Within ML-HSE06, In<sub>5</sub>LiN<sub>17</sub>Sc<sub>9</sub>Si<sub>2</sub> (P2/m) is found to have a predicted band gap E<sub>g</sub> of 2.06 eV.
Within ML-HSE06, C<sub>16</sub>H<sub>13</sub>LaO (P-1) is found to have a predicted band gap E<sub>g</sub> of 3.63 eV.
Within ML-HSE06, Hf7TiMo4O16(AsO4)8 (P1) is found to have a predicted band gap E<sub>g</sub> of 4.78 eV.
Within ML-HSE06, AgGaLaO<sub>6</sub>Ta (P2<sub>1</sub>) is found to have a predicted band gap E<sub>g</sub> of 4.54 eV.
As<sub>6</sub>KRbSi<sub>6</sub> (Pm) was studied in ML-HSE06, where its predicted band gap E<sub>g</sub> equals 1.70 eV.
BeGeO<sub>4</sub>Rb<sub>2</sub> (F-43m) was studied in ML-GW (G0W0@r2SCAN), where its predicted band gap E<sub>g</sub> equals 6.71 eV.
Within ML-HSE06, O<sub>8</sub>P<sub>2</sub>RaZr (C2/m) is found to have a predicted band gap E<sub>g</sub> of 6.11 eV.
CsH<sub>4</sub>LiMg (R3m) was studied in ML-HSE06, where its predicted band gap E<sub>g</sub> equals 4.13 eV.
Within ML-HSE06, N<sub>3</sub>Y<sub>4</sub> (R3m) is found to have a predicted band gap E<sub>g</sub> of 0.00 eV.
Within ML-HSE06, Zn2AlTaO6 (R3) is found to have a predicted band gap E<sub>g</sub> of 5.26 eV.
Within ML-G0W0 with spin-orbit coupling, Ag<sub>2</sub>CdSSiTe<sub>3</sub> (Cm) is found to have a predicted band gap E<sub>g</sub> of 1.23 eV.
Lu<sub>2</sub>Ge<sub>2</sub>O<sub>7</sub> (lutetium pyrogermanate) (P-1) was studied in ML-DD-RSH-CAM with spin-orbit coupling, where its predicted band gap E<sub>g</sub> equals 6.97 eV.
Al<sub>2</sub>LuO<sub>6</sub>Sc (Ibca) was studied in ML-HSEsol, where its predicted band gap E<sub>g</sub> equals 6.08 eV.
Within ML-HSE06, Ca<sub>3</sub>Mn<sub>2</sub>O<sub>12</sub>Si<sub>3</sub> (I4<sub>1</sub>/a) is found to have a predicted band gap E<sub>g</sub> of 3.03 eV.
TlCaO2Br (P21/m) was studied in ML-HSE06, where its predicted band gap E<sub>g</sub> equals 3.01 eV.
Br<sub>4</sub>Ca<sub>5</sub>O<sub>20</sub>Ra<sub>3</sub>Sn<sub>6</sub> (Pmn2<sub>1</sub>) was studied in ML-HSE06, where its predicted band gap E<sub>g</sub> equals 2.09 eV.